compound	functional	remark	conduction band discontinuity (insulator relative to the semiconductor) [eV]
amorphous Al0.8Ca0.2O1.02N0.25/4H-SiC insulator-semiconductor interface	ML-r2SCAN with hybrid band edges	a learned potential made the glass; this method failed a lab check	0.60
amorphous Al0.5Y0.5O1.29N0.14/SiGe3 insulator-semiconductor interface	ML-r2SCAN with hybrid band edges	a learned potential made the glass; this method failed a lab check	2.27